Compound & Space group & Theory & Phonon free energy F$_{ph}$(1000 K) [meV/atom] \\
\hline
Hf$_8$Nb$_6$P$_4$N$_9$ & No. 26 & ML-r²SCAN & -256 \\